Ga₂MgSiP₄ (I4̄2m), antisite Ga on the Mg sublattice (GaMg) by ML-HSE06 (remark: further charges may be stable) => donor level (+1/0) above E_v 2.21 eV
Zr₂InSiN₅ (P4/ncc) by ML-HSE06 => predicted energy band gap 2.07 eV
SnCuCa (F4̄3m), (110) surface plane by ML-r2SCAN => γ_surf 0.80 J m⁻²
Hf₃Ge₂/AlN(0001̄) Schottky junction by ML-r2SCAN with HSE06 band edges (remark: this method failed a lab check) => electron barrier height 2.61 eV
Pt₃Pd₂Al₉Mg₂La₃ (Pm) by ML-r2SCAN => predicted energy band gap 0.00 eV
BaTlCo2AsF12 (Cmcm) by ML-r2SCAN => predicted energy band gap 1.80 eV
Au₃Ni₂Y (Cm), (201̄) surface plane by ML-r2SCAN => γ_surf 1.26 J m⁻²
CaBaRbH₃S (P4/nmm), Baᵢ diffusion, ion charge: 2, path: the easiest by ML-r2SCAN+rVV10 on a learned potential's paths => E_mig 0.72 eV
Fe₄CsTe₄ (Pmmm), Cs vacancy (V_Cs) diffusion, ion charge: 1, path: the easiest by ML-HSE06 on a learned potential's paths => E_mig 0.64 eV
I-42d AgAlSe2(101) on P4/nmm WO3(001) by ML-r2SCAN+rVV10 (remark: this method failed a lab check) => interfacial work of separation 0.68 J m⁻²
Mn4NbMo3Pd12Ru4 (F-43m) by ML-r2SCAN => rigidity modulus 88 GPa
amorphous 53TiO₂-47ZnO (mol%) by ML-r2SCAN+rVV10 (remark: a learned potential made the glass) => mass density (ρ) 4.64 g cm⁻³
Cu₈Ta₄La₄SrBa₇O₃₂ (P2₁) by ML-HSE06 => high-frequency dielectric constant ε_∞ 4.54
Ag(111) on GeO2(110) (rutile structure) by ML-r2SCAN+rVV10 (remark: this method failed a lab check) => interfacial work of separation 1.02 J m⁻²
PdRb₂C₂ (P3̄m1) by ML-HSE06 => predicted energy band gap 2.45 eV
Pb₄BaSe₅ (P4/n) by ML-HSEsol (remark: without LO-TO splitting) => maximum zone-center phonon frequency (no LO-TO splitting) 155 1/cm